Output of a DFT surrogate for real and hypothetical materials (not calculations):

[ML-r2SCAN with HSE06's shift] GeTeSe glass (atomic ratio Ge:Te:Se = 17:54:29) (remark: a learned potential made the glass; this method failed a lab check): estimated optical band gap (Tauc) = 0.85 eV
[ML-r2SCAN with HSE06's shift] non-crystalline (SiO2)0.479(La2O3)0.227(HfO2)0.294 (remark: a learned potential made the glass; this method failed a lab check): estimated optical band gap (Tauc) = 6.04 eV
[ML-r2SCAN with HSE06's shift] SiTeS glass (atomic ratio Si:Te:S = 22:47:31) (remark: a learned potential made the glass; this method failed a lab check): estimated optical band gap (Tauc) = 0.91 eV
[ML-r2SCAN with HSE06's shift] InGeSi glass (atomic ratio In:Ge:Si = 81:10:9) (remark: a learned potential made the glass; this method failed a lab check): estimated optical band gap (Tauc) = 0.78 eV
[ML-r2SCAN with HSE06's shift] GaBiGeSi glass (atomic ratio Ga:Bi:Ge:Si = 72:8:14:6) (remark: a learned potential made the glass; this method failed a lab check): estimated optical band gap (Tauc) = 0.80 eV
[ML-r2SCAN with HSE06's shift] amorphous Ag13Te64Ge23 (remark: a learned potential made the glass; this method failed a lab check): estimated optical band gap (Tauc) = 0.34 eV
[ML-r2SCAN with HSE06's shift] amorphous Zn44Si44Sr12 oxide (remark: a learned potential made the glass; this method failed a lab check): estimated optical band gap (Tauc) = 4.23 eV
[ML-r2SCAN with HSE06's shift] Si₂₇.₈B₁₅O₁₅.₄N₄₁.₈ glass (remark: a learned potential made the glass; this method failed a lab check): estimated optical band gap (Tauc) = 4.58 eV
[ML-r2SCAN with HSE06's shift] La₃₂.₆Hf₆.₂O₆₁.₂ glass (remark: a learned potential made the glass; this method failed a lab check): estimated optical band gap (Tauc) = 5.03 eV
[ML-r2SCAN with HSE06's shift] amorphous Ge34S47Te19 (remark: a learned potential made the glass; this method failed a lab check): estimated optical band gap (Tauc) = 1.20 eV
[ML-r2SCAN with HSE06's shift] Sc₃₀.₆Ta₆.₇O₆₂.₇ glass (remark: a learned potential made the glass; this method failed a lab check): estimated optical band gap (Tauc) = 5.10 eV
[ML-r2SCAN with HSE06's shift] Sn₃₀.₂Bi₃.₇O₆₆ glass (remark: a learned potential made the glass; this method failed a lab check): estimated optical band gap (Tauc) = 2.41 eV